formula, symmetry, functional, result
Sr3CoAl2C, "P-31m, #162", ML-r²SCAN, reflectivity for light of wavelength 633 nm 46.5 %
Fe5In6, Immm, ML-r²SCAN, spin polarization at the Fermi level -26 %
La2MgPt4Zn3, P-4m2, ML-r²SCAN, volume-normalized absorption cross section of a small nanosphere in water (400–700 nm) 20.7 μm²/μm³
hexagonal MoC(11-20) on top of fcc Al(100), -, ML-r²SCAN+rVV10, shortest interatomic distance across the interface 2.02 Å